Surrogate-model predictions for known or invented materials:

When the (110) surface of Ca2CuN2 [I4/mmm] is calculated with ML-r2SCAN+rVV10, the work function is 3.56 eV. We ran ML-r²SCAN on the (10-1) face of monoclinic CrTa3O6 (chromium tantalum oxide) [C2/m, #12] and found that its work function is 3.79 eV.